{"compound": "K3Na2Mn3Co8O19", "space_group": "Cmcm", "method": "ML-r²SCAN+U", "estimated least direct gap [eV]": 1.30}
{"compound": "Sc6IrGa2", "space_group": "Immm", "method": "ML-DFT-PBEsol", "density [g/cm³]": 5.54}
{"compound": "Na3SiSe2S2", "space_group": "P21/c, no. 14", "system": "Se self-interstitial", "method": "ML-DD-RSH-CAM", "remark": "further charges may be stable", "transition level below conduction band (0/-1) [eV]": 1.18}
{"compound": "SrLaFe4", "space_group": "R3, no. 146", "method": "ML-DFT-r2SCAN", "sunlight absorbed by an opaque piece [%]": 42.3}
{"compound": "Y3PdAg", "space_group": "Cmcm, no. 63", "method": "ML-DFT-r2SCAN", "density [g/cm³]": 6.41}
{"compound": "Rh7SnSi2", "space_group": "I4/mmm, no. 139", "method": "ML-DFT-r2SCAN", "Poisson ratio": 0.331}
{"compound": "MoOCl3 (molybdenum oxytrichloride)", "space_group": "P-421m, no. 113", "method": "ML-DFT-HSE06", "magnetisation [T]": 0.007}
{"compound": "Sr6Rh3Au", "space_group": "P21/m", "method": "ML-DFT-r2SCAN", "Young's modulus [GPa]": 35.5}